These calculated values have been blurred a little, so none is exact.

The binding energy Eb (energy released on pairing) for Fermi level at the host's own trapped hole's level that approximate hybrid DFT (HSE06) assigns to W on the Hf site neighboring Sr on the Hf site in monoclinic HfO2 (P21/c) (remark: the host may rearrange around Sr_Hf–W_Hf(+2); the host may rearrange around Sr_Hf(+2)) is about -0.23 eV.
Property: relative energy of the most stable configuration found at 3.61 Å separation (q = +2, closest pair set to zero); system: Ge on Si's site next to O on C's site in 4H-SiC (P63mc); approximate DFT (r2SCAN) value: 0.15 eV.
Our approximate r2SCAN (Ansatz, on VASP's structure) estimate of the bulk-to-site segregation energy for S_Ge on the film side of the a-Ti0.50(Si,Ge)0.50/Si0.5Ge0.5 contact (wide sample 3, site 3, neighbors: 4 Ti + 3 Si) is about -2.0 eV.
The approximate hybrid DFT (HSE06) result for the energy on the substitutional site in the interior of Ge relative to the main interface site of GaAs on Ge(001) with Tl incorporated on Ge sites at the interface (1.55 x 10^14 cm^-2) is 0.6 eV.
In the approximate DFT (r2SCAN) description of diffusion of interstitial H in HfO2 (P21/c, monoclinic, charge state -1) (remark: The r2SCAN search in the smaller supercell gave a path whose top lies 0.5 eV above this path's highest saddle in that same cell), the upper-bound estimate of the three-dimensional migration energy barrier is about 2.1 eV.
Estimated binding energy Eb (energy released on pairing) for (Ti_Zr–Va_Zr)× from Ti_Zr× + Va_Zr× for a vacant Zr site neighboring Ti on the Zr site in monoclinic ZrO2 (remark: the host may rearrange around Ti_Zr–v_Zr(0); Ti_Zr–v_Zr can rearrange into a lower defect; the host may rearrange around v_Zr(0); v_Zr can rearrange into a lower defect) (approximate hybrid DFT (HSE06)): about 0.59 eV.
If you need the interfacial work of separation for I4mm BaSrTi2O6(110) [perovskite (100)] on Pmc21 InGaN2(100) [wurtzite (11-20)], approximate r2SCAN+rVV10 gives 2.6 J/m^2.
For interstitial N neighboring S on the N site in 2H-AlN, the E_CBM - E(0/+) at the approximate hybrid DFT (HSE06) level of theory is about 3.72 eV.
The approximate DFT (r2SCAN) data give the GB segregation energy E_seg per defect for a (10-13) grain boundary in Ru with C in hole 1 and O for its tight atom as about -0.9 eV.
Within approximate hybrid DFT (HSE06), the binding energy Eb (energy released on pairing) for EF at the VBM for Sn on Ga's site next to interstitial H in zinc-blende GaAs (F-43m) comes to -0.60 eV.
The approximate DFT (r2SCAN) number for the upper-bound estimate of the three-dimensional migration energy barrier of diffusion of interstitial Sn in Al2O3 (C2/m, θ-phase, charge state 0) is about 3.27 eV.
With approximate hybrid DFT (HSE06), the energy at the As site in bulk In0.25Ga0.75As relative to the main interface site for O in place of As at the interface of In0.25Ga0.75As on GaAs(001) (1.56×10¹⁴ per cm²) is -0.04 eV.
If approximate r2SCAN+rVV10 with HSE06 band edges is used for the R-3c Ba3W2O9(11-23)/Fm-3m potassium selenide (110) heterointerface, the resulting conduction-band offset (film minus the substrate) is -0.4 eV.
The entry for F on the O site neighboring C on the O site in m-HfO2 (remark: C_O–F_O(+7) has rearranged away from the named sites; C_O–F_O(+7) may not be converged; the host may rearrange around C_O(+6); C_O(+6) may not be converged) records the approximate DFT (r2SCAN) binding energy Eb (energy released on pairing) for (C_O–F_O)••••••• from C_O•••••• + F_O• as about -1.7 eV.
Approximate r2SCAN+rVV10 with HSE06 band edges conduction-band offset (top layer minus the bottom layer) for a vertical phosphorene/bismuth triiodide heterostructure of monolayers: 0.8 eV.
